Surrogate-model predictions

Task: estimate the ML-HSE06 hybrid DFT result for the complex formed by substitutional carbon on the oxygen site and a missing oxygen atom (CO–VO) in θ-Al2O3 (remark: shallow levels aren't counted).
Answer: transition level above valence band (+2/+1) 2.49 eV